Compound	Theory	Remark	Metal gate effective work function [eV]
RuTi on amorphous ZrO2 with 7 O/nm² between them	ML-r2SCAN meta-GGA	a learned potential made the glass; this method failed a lab check	4.0
W₃Pt on amorphous Al₂O₃, interfacial oxygen 2 nm⁻²	ML-r2SCAN meta-GGA	a learned potential made the glass; this method failed a lab check	4.5
PbSi on amorphous HfO₂	ML-r2SCAN meta-GGA	a learned potential made the glass; this method failed a lab check	4.1
SbTa on amorphous SiO₂	ML-r2SCAN meta-GGA	a learned potential made the glass; this method failed a lab check	4.6
crystalline Ta3AlN4 on amorphous HfSiO4	ML-r2SCAN meta-GGA	a learned potential made the glass; this method failed a lab check	4.3
crystalline Mo₃Ni on amorphous HfO₂	ML-r2SCAN meta-GGA	a learned potential made the glass; this method failed a lab check	4.1
Mg3Pt on amorphous Al2O3	ML-r2SCAN meta-GGA	a learned potential made the glass; this method failed a lab check	3.4
crystalline V₃CuFe₄ on amorphous Al₂O₃, interfacial oxygen 7 nm⁻²	ML-r2SCAN meta-GGA	a learned potential made the glass; this method failed a lab check	4.9
largely disordered CdMo on amorphous HfO₂	ML-r2SCAN meta-GGA	a learned potential made the glass; this method failed a lab check	3.8
W₃Pt on amorphous HfSiO₄	ML-r2SCAN meta-GGA	a learned potential made the glass; this method failed a lab check	4.5
Os₃Sr on amorphous Al₂O₃	ML-r2SCAN meta-GGA	a learned potential made the glass; this method failed a lab check	3.3
Sb₃Tl on amorphous ZrO₂, interfacial oxygen 7 nm⁻²	ML-r2SCAN meta-GGA	a learned potential made the glass; this method failed a lab check	5.0
crystalline Ti₃ZrN₄ on amorphous HfSiO₄	ML-r2SCAN meta-GGA	a learned potential made the glass; this method failed a lab check	3.8
Al₃La on amorphous Al₂O₃	ML-r2SCAN meta-GGA	a learned potential made the glass; this method failed a lab check	3.5
crystalline Mo3WC4 on amorphous Al2O3 with 7 O/nm² between them	ML-r2SCAN meta-GGA	a learned potential made the glass; this method failed a lab check	4.9
TiZn on amorphous ZrO₂, interfacial oxygen 4.5 nm⁻²	ML-r2SCAN meta-GGA	a learned potential made the glass; this method failed a lab check	3.8